These calculated values have been blurred a little, so none is exact

1. HfZrO4 (Pc), substitutional Ta on the Hf site paired with the Ga_Hf substitutional defect at nearest-neighbour distance, an ordered alloy: approximate HSE06 complex binding energy, Ga_Hf(-1) + Ta_Hf(0) → Ga_Hf–Ta_Hf(-1) -0.24 eV
2. β-Ga2O3 (C2/m), C occupying one O site immediately neighbouring substitutional Be on the Ga site: approximate HSE06 stabilization energy of the pair in Be_Ga(-1) + C_O(+4) → Be_Ga–C_O(+3) 2.46 eV
3. silicon, Al on Si's site next to a vacancy of Si: approximate HSE06 binding energy (positive if they attract) (between neutral defects) 1.55 eV
4. α-Al2O3, Y on Al's site next to a vacancy of Al: approximate HSE06 (remark: the host may rearrange around Y_Al–v_Al(+3); Y_Al–v_Al(+2) can rearrange into a lower defect; the host may rearrange around Y_Al–v_Al(+2); Y_Al–v_Al can rearrange into a lower defect) distance of the +3/+2 level below the conduction band 8.61 eV
5. cubic Y2O3 (Ia-3), one Ge atom in place of a host Y atom as a nearest neighbour of an interstitial H atom: approximate HSE06 binding energy of the pair in charge state 0 0.27 eV
6. wurtzite GaN, C_N-In_Ga complex: approximate HSE06 transition level above valence band (+3/0) 0.23 eV
7. 4H-SiC (P63mc), nearest-neighbour pair of B on the C sublattice and the C monovacancy: approximate HSE06 binding energy (positive if they attract) (B_C(-1) + v_C(+2) → B_C–v_C(+1)) 0.86 eV
8. monoclinic HfO2 (P21/c), complex of an empty O lattice site and the F_O substitutional defect at nearest-neighbour separation: approximate HSE06 position of the 0/-1 level above the VBM 5.44 eV
9. monoclinic ZrO2 (P21/c), substitutional Ge on the Zr site paired with one C atom in place of a host O atom at nearest-neighbour distance: approximate HSE06 (remark: the host may rearrange around C_O(+4)) charge-conserving binding energy for C_O(+4) + Ge_Zr(0) → C_O–Ge_Zr(+4) 1.88 eV
10. crystalline InGaZnO4, with Ga and Zn ordered in rows, extra F atom between lattice sites as a nearest neighbour of an interstitial F atom: approximate HSE06 (remark: F_i can rearrange into a lower defect) neutral complex dissociation energy 2.82 eV
11. cubic Sc2O3 (Ia-3), complex of F at an O site and F on the O site: approximate HSE06 binding energy (positive if they attract) (F_O(+1) + F_O(+1) → F_O–F_O(+2)) -0.22 eV
12. β-Si3N4, C occupying one Si site and the C_Si substitutional defect on neighbouring sites: approximate HSE06 0/-2 charge-state transition energy above the VBM 3.47 eV
13. α-quartz SiO2, B_Si-B_Si complex: approximate HSE06 (remark: the host may rearrange around B_Si–B_Si(0)) ε(0/-1) referenced to the valence band edge 3.04 eV
14. C, interstitial Al atom [+3], diamond-cubic: approximate HSE06 kinetic barrier to long-range diffusion (in all three dimensions) 1.82 eV